Machine-learning estimates, not calculations

| crystal | space group | system | theory | result |
|---|---|---|---|---|
| monoclinic HfO2 | P21/c | Nb substituting for Hf and an interstitial Be atom on neighbouring sites | ML-predicted HSE06 | binding energy evaluated at the conduction band's bottom 0.14 eV |
| wurtzite AlN | - | interstitial hydrogen beside gallium at an aluminum site | estimated HSE06 | complex binding energy with E_F at the valence band's top 0.16 eV |
| HfZrO4 | Pc | Sc on the Zr site paired with a V_O vacancy, an ordered alloy | ML-estimated HSE06 | binding energy evaluated at the host's own trapped hole's level 0.35 eV |
| cubic Y2O3 | Ia-3 | complex of gallium at an yttrium site and an extra, interstitial oxygen atom | surrogate HSE06 | defect-pair binding energy for Ga_Y(0) + O_i(0) → Ga_Y–O_i(0) 0.5 eV |